Learned estimates of DFT results for known or invented materials.

Crystal & Theory & Remark & Effective metal work function [eV] \\
\hline
a-SiO2/HfPt interface & ML-r2SCAN & a learned potential made the glass; this method failed a lab check & 3.9 \\
a-ZrO2/crystalline V3Y interface, with 4.5 interfacial O atoms per nm² & ML-r2SCAN & a learned potential made the glass; this method failed a lab check & 3.5 \\
crystalline Ta3Ti on amorphous HfO2 & ML-r2SCAN & a learned potential made the glass; this method failed a lab check & 3.7 \\
a-ZrO2/largely disordered Hf3Rh interface, with 4.5 interfacial O atoms per nm² & ML-r2SCAN & a learned potential made the glass; this method failed a lab check & 3.5 \\
a-Al2O3/SbZr interface & ML-r2SCAN & a learned potential made the glass; this method failed a lab check & 4.0 \\
a-Al2O3/crystalline Tl3HfN4 interface & ML-r2SCAN & a learned potential made the glass; this method failed a lab check & 4.1 \\
a-Al2O3/crystalline Lu interface & ML-r2SCAN & a learned potential made the glass; this method failed a lab check & 3.3 \\
a-SiO2/Ir3Ni interface & ML-r2SCAN & a learned potential made the glass; this method failed a lab check & 4.8 \\
Cr3Lu on amorphous ZrO2 with 2 O/nm² between them & ML-r2SCAN & a learned potential made the glass; this method failed a lab check & 3.6 \\
crystalline Mo3AlN4 on amorphous HfO2 with 2 O/nm² between them & ML-r2SCAN & a learned potential made the glass; this method failed a lab check & 4.3 \\
Cd3Pb on amorphous ZrO2 & ML-r2SCAN & a learned potential made the glass; this method failed a lab check & 4.0 \\
a-HfO2/crystalline Ta3HfN4 interface, with 4.5 interfacial O atoms per nm² & ML-r2SCAN & a learned potential made the glass; this method failed a lab check & 4.5 \\
a-Al2O3/BeTl interface & ML-r2SCAN & a learned potential made the glass; this method failed a lab check & 3.7 \\
a-ZrO2/CoBe interface & ML-r2SCAN & a learned potential made the glass; this method failed a lab check & 4.0 \\
Ir3Nb on amorphous HfSiO4 & ML-r2SCAN & a learned potential made the glass; this method failed a lab check & 4.7 \\
a-Al2O3/crystalline NbZrN2 interface & ML-r2SCAN & a learned potential made the glass; this method failed a lab check & 4.1 \\
a-SiO2/NiTc interface & ML-r2SCAN & a learned potential made the glass; this method failed a lab check & 4.3 \\
a-HfO2/crystalline Cu3Tc interface & ML-r2SCAN & a learned potential made the glass; this method failed a lab check & 4.3 \\
a-Al2O3/crystalline W3Pt interface, with 2 interfacial O atoms per nm² & ML-r2SCAN & a learned potential made the glass; this method failed a lab check & 4.6 \\
a-HfO2/La3Mg interface, with 2 interfacial O atoms per nm² & ML-r2SCAN & a learned potential made the glass; this method failed a lab check & 3.3 \\
a-Al2O3/largely disordered HfNi interface & ML-r2SCAN & a learned potential made the glass; this method failed a lab check & 3.7 \\
Os3Mg on amorphous HfO2 & ML-r2SCAN & a learned potential made the glass; this method failed a lab check & 3.6 \\
a-HfO2/CdMg interface, with 2 interfacial O atoms per nm² & ML-r2SCAN & a learned potential made the glass; this method failed a lab check & 3.5 \\
a-ZrO2/Ta3Mn interface & ML-r2SCAN & a learned potential made the glass; this method failed a lab check & 4.0 \\